Estimates, from a fitted model

For each compound: ML-estimated formation enthalpy [eV/atom]; ML-estimated highest Γ-point phonon frequency [cm⁻¹]; ML-estimated melting point [K]
AgCO = -0.33, 1800, 850
Rb2SnF6 (rubidium hexafluorostannate(IV)) [P-3m1] = -3.0, 570, 980
KIn3 = -0.23, 160, 690
Sr2Zr2PbO8 = -3.0, 730, 2100
SiScTe = -1.0, 410, 1500
MgAg2 = -0.15, 220, 1100
In0.93Sb0.07Au = -0.22, 150, 730
Co0.7268Rh0.0383B2 = -0.21, 970, 1800
AlHSe2 [Pnma] = -0.64, 1900, 650
CaSc2 = -0.04, 210, 1300
La(LiO)3 = -2.7, 630, 1600
Cu3O = -0.35, 530, 1300
Sc3La5O12 = -3.9, 650, 2500
CaSO3 = -2.4, 1000, 1200
Pb3Pd2 = -0.29, 150, 810
LiEuF4 [P-6] = -3.9, 490, 1200